Surrogate-model predictions for known or invented materials:

compound, symmetry, theory, predicted band-gap energy [eV]
LuBiF6, R-3, ML-HSE06, 6.47